Estimated by a model fitted to DFT

Formula	Space group	Case	Theory	Remark	Result
polar orthorhombic HfO2	-	Lu_Hf-Sr_Hf pair	ML-estimated HSE06	shallow levels aren't counted	-1/-3 thermodynamic level (from VBM) 1.45 eV
Hf0.5Zr0.5O2 in hafnia's polar orthorhombic form, with Hf and Zr in alternate (001) planes	-	Ag on Zr's site next to I on O's site	ML-predicted HSE06	-	binding energy (Fermi level at the host's own trapped hole's level) 2.85 eV
monoclinic ZrO2	-	complex of S at a site normally held by O and Hf at a site normally held by Zr at nearest-neighbour separation	estimated HSE06	-	binding energy for Hf_Zr(0) + S_O(0) → Hf_Zr–S_O(0) -0.03 eV
3C-SiC	-	Ni_Si with a neighbouring V_Si in charge state 0	ML-r2SCAN	-	hopping barrier for long-range diffusion 4.53 eV
alpha-Al2O3	R-3c	F atom at an interstitial site beside substitutional Ag on the Al sublattice	surrogate HSE06	-	binding energy for all-neutral constituents 0.99 eV
Si	Fd-3m	bromine migration by the vacancy mechanism, diamond-cubic, on Si's site, paired with a vacancy of Si, charge 0	estimated r2SCAN	-	migration barrier 1.52 eV
2H-AlN	-	nearest-neighbour configuration of Zn substituting for Al and one W atom in place of a host Al atom	estimated HSE06	-	binding energy of the +2 complex 1.54 eV
beta-Ga2O3	C2/m	nearest-neighbor pair of a copper interstitial and a Ti_Ga substitution	surrogate HSE06	-	charge-neutral pair binding energy 0.16 eV